formula	space group	case	functional	result
RhAs3	P-6m2	-	ML-r2SCAN	bulk elastic modulus 124 GPa
Ta2C on GaAs(110)	-	-	ML-r2SCAN	interfacial energy 1.3 J/m2
Ag3TaSe4	No. 215	(100) face	ML-r2SCAN+rVV10	ionization potential 4.5 eV
Ca2AlIn2GaSn4	No. 115	-	ML-r2SCAN	free-carrier plasma frequency 4.8 eV
CoFe4Te4	No. 25	-	ML-r2SCANh	predicted energy gap 0.7 eV
La3SbPo3	P21/m	-	ML-r2SCAN+rVV10	formation enthalpy -1.5 eV/atom
rhombohedral calcium uranate	-	-	ML-r2SCAN	electron effective mass 5 m0
K2LiGaF6	No. 15	-	ML-r2SCAN	high-frequency dielectric constant 2.0